{"formula": "amorphous Sc2O3-doped SiO2 (6.4 mol% Sc2O3)", "xc": "an ML model of a learned potential", "density [g/cm³]": 2.29}
{"formula": "La2Hg3Sn3", "sg": "Pmmm, #47", "xc": "ML-r²SCAN", "energy of formation [eV/atom]": -0.54}
{"formula": "PdGeO4", "sg": "C2/m, #12", "case": "F substituting for O", "xc": "ML-HSE06", "remark": "further charges may be stable", "transition level above valence band (+1/0) [eV]": 1.94}
{"formula": "indium monoselenide (0001) (P6_3/mmc) grown on zinc hexafluorostannate (01-12) (R-3)", "xc": "ML-r2SCAN+rVV10 with HSE06 band edges", "valence offset (film less substrate) [eV]": 5.77}